Machine-learning estimates, not calculations

We ran ML-predicted DFT-HSE06 on P on Hf's site next to Ta on Hf's site in HfO2 (space group Pca21) and found that its binding energy (isolated defects minus complex) for Fermi level at the host's own trapped hole's level is 0.31 eV.
When the (C_{N} + W_{Al}) complex in wurtzite aluminum nitride is calculated with estimated DFT-HSE06, the binding energy (isolated defects minus complex) for (C_{N}-W_{Al})⁺ formed from C_{N}⁻ + W_{Al}²⁺ is 2.24 eV.